Estimates, from a fitted model

For each compound: ML-estimated elastic constant C44 [gigapascals]; ML-estimated Debye characteristic temperature [K]; ML-estimated temperature of fusion [K]; ML-estimated enthalpy of formation from the elements [eV per atom]; ML-estimated mean atomic volume [Å³]
Pd3Ga = 80, 304, 1500, -0.51, 14.4
Zr4Al2O = 73, 374, 1900, -1.2, 17.6
Ti0.31V0.69 = 33.2, 303, 1700, -0.03, 15.2
Cd0.73Mg0.27 = 16.9, 208, 680, -0.07, 21
Ni0.02H2Pb0.98O2 = 13.5, 199, 700, -1.0, 12.4
LiEuF4 = 36.3, 357, 1200, -3.9, 12.2
Mo3P7 = 141, 633, 1800, -0.52, 14.7
Bi2Zn = 13.9, 142, 540, -0.02, 29